Machine-learning estimates, not calculations

estimated DFT-HSE06 predicts that the F–Cr complex (F_Si–Cr_Ge) in zinc-blende Si0.5Ge0.5 (chemically ordered alloy) has a binding energy Eb (positive means attraction) for (Cr_Ge-F_Si)^••• from Cr_Ge^× + F_Si^••• of 0.93 eV.
ML-estimated DFT-HSE06 gives O on Ge's site next to Ta on Ge's site in α-quartz GeO2 (P3121) a binding energy Eb (positive means attraction) for neutral defects of 2.38 eV.
surrogate DFT-HSE06 predicts that Be on Ge's site next to interstitial Cu in diamond-cubic Ge (Fd-3m) has a binding energy Eb (positive means attraction) for (Be_Ge-Cu_i)′ from Be_Ge′′ + Cu_i^• of 0.77 eV.
estimated DFT-HSE06 predicts that Si on P's site next to interstitial O in zinc-blende InP (F-43m) has a binding energy Eb (positive means attraction) for (Si_P-O_i)^•• from Si_P′ + O_i^× + 3 h⁺ of 0.6 eV.
ML-DFT-HSE06 predicts that the Co–Zn complex (Co_i–Zn_Ga) in gallium nitride (GaN) has a binding energy Eb (positive means attraction) for n-type limit, EF = Ec of 0.8 eV.
ML-predicted DFT-HSE06 predicts that Sn on Si's site next to interstitial Mn in diamond cubic Si (Fd-3m) has a binding energy Eb (positive means attraction) for (Sn_Si-Mn_i)^•• from Sn_Si^× + Mn_i^•• of 0.1 eV.
estimated DFT-HSE06 predicts that the Hf–Be complex (Hf_La–Be_La) in hexagonal lanthanum oxide (#164) has a binding energy Eb (positive means attraction) for neutral defects of 4.29 eV.
ML-DFT-HSE06 gives interstitial vanadium neighboring substitutional Ba on the Sn site in rutile tin dioxide (#136) a binding energy Eb (positive means attraction) for (Ba_Sn-vanadium_i)^•• from Ba_Sn′ + vanadium_i^••• of 2.18 eV.
ML-predicted DFT-HSE06 predicts that the H–Re complex (H_i–Re_Hf) in ordered Hf0.5Zr0.5O2 (#7) (chemically ordered alloy) has a binding energy Eb (positive means attraction) for (Re_Hf-H_i)^•••• from Re_Hf^••• + H_i^• of -0.17 eV.
surrogate DFT-HSE06 gives the P–Ag complex (P_Se–Ag_Zn) in zinc selenide (ZnSe) a binding energy Eb (positive means attraction) for (Ag_Zn-P_Se)^× from Ag_Zn^× + P_Se^× of 0.76 eV.
ML-predicted DFT-HSE06 gives the Y–S complex (Y_Hf–S_O) in monoclinic hafnium oxide (#14) a binding energy Eb (positive means attraction) for (S_O-Y_Hf)^••••••• from S_O^•••••••• + Y_Hf′ of 1.9 eV.
surrogate DFT-HSE06 gives the Y–Sc complex (Y_Al–Sc_Al) in alpha-alumina a binding energy Eb (positive means attraction) for (Sc_Al-Y_Al)^× from Sc_Al^× + Y_Al^× of 0.11 eV.